Read every value below as a machine-learned estimate of what the stated method would give, not as a calculation or measurement. Some random noise has been added.

Using ML-estimated r2SCAN+rVV10, we find that the work of adhesion (energy per area to part the interface into relaxed surfaces, leaving the impurity where the energy is lower) for Ir(111) bonded to Al-terminated 312 MAX-structured Ti<sub>3</sub>AlC<sub>2</sub>(0001) with 0.89 ML of O in between (remark: this method has passed no lab check, and failed one on pairs that react) is 3.3 J/m2.
For Li(110) on wurtzite-structured ZnO(10-10) with H impurities at 5.0e14 cm⁻² where the two meet (remark: not checked against measurements), the interfacial work of separation (both surfaces relaxed, impurity retained by the one that binds it more strongly) expected from ML-estimated r²SCAN is 1.71 J/m2.
We consider the In(101)/molybdenum disilicide-structured WSi<sub>2</sub>(001) interface with N at 0.89 monolayer coverage (remark: not checked against measurements), for which the ML-estimated r²SCAN interfacial work of separation is 0.56 J/m2.
Going by ML-estimated r²SCAN, the work of separation after relaxation for Cu(111) deposited over Cl impurities at 1.3e15 cm⁻² on Ga<sub>2</sub>O<sub>3</sub>(100) (β-gallia type) (remark: not checked against measurements) should be 0.1 J/m2.
At the ML-estimated r²SCAN level, the relaxed film-substrate work of separation for an overlayer of Sb(0001) on wurtzite-structured ZnO(10-10) with 9.9 atoms of Cl per square nanometre at the buried interface (remark: not checked against measurements) is 0.1 J/m2.
Method: ML-estimated r2SCAN+rVV10; property: work of separation; structure: the TiAl(101)/Al-terminated 211 MAX-structured V<sub>2</sub>AlC(0001) interface with 8.9 C atoms per square nanometre (remark: this method has passed no lab check, and failed one on pairs that react); value: 2.90 J/m2.
ML-estimated r2SCAN+rVV10 predicts the relaxed separation work for the Ba(110)/Co2Si-structured Ni<sub>2</sub>Si(100) boundary decorated with 6.8 S atoms per square nanometre (remark: this method has passed no lab check, and failed one on pairs that react) to be 1.78 J/m2.
The ML-estimated r²SCAN result for the impurity-modified work of separation of Nb(110) on HfO<sub>2</sub>(-111) (baddeleyite type) with a sheet density of 3.4e14 C atoms per cm² trapped beneath the film (remark: not checked against measurements) is 1.4 J/m2.
The work of adhesion (energy per area to part the interface into relaxed surfaces, leaving the impurity where the energy is lower) that ML-estimated r²SCAN assigns to the interface between In(101) and molybdenum disilicide-structured WSi<sub>2</sub>(001) containing S at a coverage of 0.44 ML (remark: not checked against measurements) is 0.8 J/m2.
The impurity-modified work of separation that ML-estimated r²SCAN assigns to Cu(111) on ZrO<sub>2</sub>(-111) (baddeleyite type) with 7.9e14 atoms/cm² of B between them (remark: not checked against measurements) is about 0.91 J/m2.
Within ML-estimated r2SCAN+rVV10, the relaxed interfacial work of separation for Rh(111) bonded to rock salt-structured TiN(001) with Ti at a dose of 3.4e14 cm^-2 in between (remark: this method has passed no lab check, and failed one on pairs that react) comes to 3.52 J/m2.
The relaxed work of adhesion for a film of TiN(001) on FeSi-structured CoSi(001) with B at a coverage of 1/4 ML at the interface (remark: this method has passed no lab check, and failed one on pairs that react), according to ML-estimated r2SCAN+rVV10, is about 2.5 J/m2.
Evaluating the relaxed film-substrate work of separation for the Sn(100)-on-tugarinovite-structured MoO<sub>2</sub>(010) interface carrying 8.4e14 atoms/cm² of Mn (remark: not checked against measurements) with ML-estimated r²SCAN gives 0.9 J/m2.
Method: ML-estimated r2SCAN+rVV10; property: film-substrate work of separation (including relaxation, with the impurity remaining on the surface where it is more stable); structure: X1 oxyorthosilicate-structured La<sub>2</sub>SiO<sub>5</sub>(100) covered first with 10.5 Cl atoms per square nanometre and then with Rh(111) (remark: this method failed a lab check: a work of adhesion's change between two substrates); value: 1.0 J/m2.
The ML-estimated r2SCAN+rVV10 value of the relaxed work of separation (cost per unit area of detaching the film, with the impurity on the more favourable face) for Mo(110)/TaN-terminated ε-Fe2N-structured Ta<sub>2</sub>N(11-21) with F at a coverage of 0.56 ML between film and substrate (remark: this method has passed no lab check, and failed one on pairs that react) is about 0.97 J/m2.
Applied to the Re(0001)/wurtzite-structured AlN(11-20) junction incorporating F at an areal density of 5.0 nm^-2 (remark: this method failed its lab check), ML-estimated r2SCAN+rVV10 gives the interfacial work of separation as about 2.17 J/m2.
The interfacial work of separation for Ni(111) bonded to zircon-structured HfSiO<sub>4</sub>(100) with a sheet density of 8.9e14 Cl atoms per cm² in between (remark: not checked against measurements), according to ML-estimated r²SCAN, is 0.04 J/m2.
